These calculated values have been blurred a little, so none is exact

crystal  case  functional  result
monoclinic HfO2  one Ca atom in place of a host Hf atom paired with the Ca_Hf substitutional defect at nearest-neighbour distance  approximate HSE06  pair binding energy (Ca_Hf(-2) + Ca_Hf(-2) → Ca_Hf–Ca_Hf(-4)) -0.95 eV
wurtzite GaN  substitutional Cd on the Ga site and a vacancy on the N sublattice side by side  approximate HSE06  energy lowering upon pairing, Cd_Ga(-1) + v_N(+1) → Cd_Ga–v_N(0) 2.29 eV